Estimates, from a fitted model

Columns: ML-estimated formation enthalpy per atom [eV/atom]; ML-estimated bulk modulus [GPa]; ML-estimated average volume per atom [Å³ per atom]
Cd2Au11: -0.06 145 17.3
O6 Se1 Zr2: -2.81 120 13.0
germanium diphosphide: -0.11 41.5 18.5
Cl1 P1 S1: -0.50 11.8 25
Ga3 Y1: -0.59 73 19.3
N7 Sb3 Sr3 (space group P2/c): -0.31 79 16.6
Al2 Hf2 O7: -3.65 215 10.5
Ba2 Ga3 O15 Pr3 Ti2: -3.15 132 13.1
nickel(III) fluoride: -1.85 37.7 11.0
ordered IrGe0.5Sn0.5: -0.31 170 16.8
RbP: -0.50 18.9 31
strontium bromate: -0.82 31.9 16.4
Ag1 As1 Ba2 O5: -2.19 79 16.2
BeFe2O4: -2.08 194 9.6
Ba6 Sn7 Te20: -0.90 23.6 37
C1 O4 Sr2: -2.79 70 14.5
Ni4C: 0.02 211 9.9
Br13 Cs1 Ir2: -0.53 10.8 32
Ag2 O8 Si2 W1: -2.11 76 12.7
HfCoRh2: -0.64 217 14.4
As2 Be1: -0.25 71 19.0
Cd3 Cl4 Se1: -1.16 29.9 25
Eu2 S3: -2.18 81 22
SnSe0.97Cl0.03: -0.45 33.1 27
Cd2 O6: -0.53 74 12.8
NiBr: -0.46 26.5 21
Mn1 N1 Ni2: -0.18 169 10.3
Os1 Rh1: 0.00 329 13.7
Cl3 Rb1: -1.16 10.1 30
Ag1 Ru1: 0.38 176 15.2
Y3Si2: -0.85 77 24
Cd1 N6: 0.57 27.5 14.4